A fitted model's guesses.

Calculations on monoclinic Li<sub>2</sub>BaFe<sub>6</sub>As<sub>6</sub> in No. 12 with ML-PBEsol yield a bulk elastic modulus of 79 GPa.